Estimated by a model fitted to DFT

## wurtzite AlN (space group P63mc), Sn on Al's site next to Ti on Al's site
ML-predicted HSE06 hybrid DFT results
binding energy (Sn$_{\mathrm{Al}}$[+] + Ti$_{\mathrm{Al}}$[+] -> (Sn$_{\mathrm{Al}}$–Ti$_{\mathrm{Al}}$)[2+], positive = bound): -0.53 eV

## InP, Cd$_{\mathrm{In}}$-Na$_{\mathrm{In}}$ complex
estimated HSE06 hybrid DFT results
remark: shallow levels aren't counted
charge-state transition level (0/-) referenced to the VBM: 0.2 eV

## 2H-WSe$_{2}$, Ag$_{\mathrm{W}}$-Fe$_{\mathrm{W}}$ complex
ML-HSE06 hybrid DFT results
binding energy (neutral defects, positive = bound): 0.31 eV

## wurtzite GaN (space group P63mc), Mo on Ga's site next to interstitial Cr
ML-predicted HSE06 hybrid DFT results
remark: shallow levels aren't counted
charge-state transition level (2+/+) referenced to the VBM: 1.61 eV

## ZnTe, As$_{\mathrm{Zn}}$-H$_{\mathrm{i}}$ complex
estimated HSE06 hybrid DFT results
remark: shallow levels aren't counted
charge-state transition level (2+/0) referenced to the VBM: 0.54 eV

## GeO2 (space group P3121), vanadium migration by the interstitial mechanism, α-quartz, charge +3
estimated r2SCAN meta-GGA results
migration barrier: 1.02 eV

## sphalerite (ZnS), Cl$_{\mathrm{S}}$-Mo$_{\mathrm{Zn}}$ complex
ML-HSE06 hybrid DFT results
binding energy (Cl$_{\mathrm{S}}$[+] + Mo$_{\mathrm{Zn}}$[-] -> (Cl$_{\mathrm{S}}$–Mo$_{\mathrm{Zn}}$)[0], positive = bound): 0.94 eV

## 4H-SiC (space group P6$_{3}$mc), N$_{\mathrm{C}}$-Co$_{\mathrm{i}}$ complex
estimated HSE06 hybrid DFT results
binding energy (N$_{\mathrm{C}}$[+] + Co$_{\mathrm{i}}$[0] -> (N$_{\mathrm{C}}$–Co$_{\mathrm{i}}$)[+], positive = bound): 0.23 eV

## ZrO$_{2}$ (space group P2$_{1}$/c), zirconium-vacancy-assisted migration of zirconium-site zinc, monoclinic, net charge -4
surrogate HSE06 hybrid DFT results
migration barrier: 2.58 eV

## Si, iron interstitial paired with a vanadium interstitial
surrogate HSE06 hybrid DFT results
binding energy (Fermi level at the valence band maximum, positive = bound): -0.19 eV

## MgO, Na$_{\mathrm{Mg}}$-Zn$_{\mathrm{Mg}}$ complex
ML-HSE06 hybrid DFT results
binding energy (Na$_{\mathrm{Mg}}$[0] + Zn$_{\mathrm{Mg}}$[+] -> (Na$_{\mathrm{Mg}}$–Zn$_{\mathrm{Mg}}$)[+], positive = bound): 0.64 eV

## monoclinic HfO$_{2}$ (space group P2$_{1}$/c), As$_{\mathrm{Hf}}$-Sr$_{\mathrm{Hf}}$ complex
surrogate HSE06 hybrid DFT results
binding energy (As$_{\mathrm{Hf}}$[3-] + Sr$_{\mathrm{Hf}}$[2-] -> (As$_{\mathrm{Hf}}$–Sr$_{\mathrm{Hf}}$)[5-], positive = bound): -0.87 eV

## Ge, Zn$_{\mathrm{Ge}}$-C$_{\mathrm{i}}$ complex
ML-predicted HSE06 hybrid DFT results
binding energy (Fermi level at the conduction band minimum, positive = bound): 0.42 eV

## GaP, Ba$_{\mathrm{Ga}}$-Si$_{\mathrm{Ga}}$ complex
surrogate HSE06 hybrid DFT results
binding energy (Ba$_{\mathrm{Ga}}$[+] + Si$_{\mathrm{Ga}}$[+] -> (Ba$_{\mathrm{Ga}}$–Si$_{\mathrm{Ga}}$)[2+], positive = bound): 0.16 eV

## CdTe, Mn$_{\mathrm{Cd}}$-Cu$_{\mathrm{i}}$ complex
ML-predicted HSE06 hybrid DFT results
binding energy (Mn$_{\mathrm{Cd}}$[0] + Cu$_{\mathrm{i}}$[+] -> (Mn$_{\mathrm{Cd}}$–Cu$_{\mathrm{i}}$)[+], positive = bound): 0.24 eV

## rutile SnO$_{2}$, Mg$_{\mathrm{Sn}}$-H$_{\mathrm{i}}$ complex
ML-estimated HSE06 hybrid DFT results
binding energy (Mg$_{\mathrm{Sn}}$[-] + H$_{\mathrm{i}}$[+] -> (Mg$_{\mathrm{Sn}}$–H$_{\mathrm{i}}$)[0], positive = bound): 1.06 eV